Estimates for ideal, clean interfaces

At the estimated r²SCAN+rVV10 level, a cubic SnF3(100)/cubic SrTiO3(100) junction shows a work of separation of 1.06 J/m².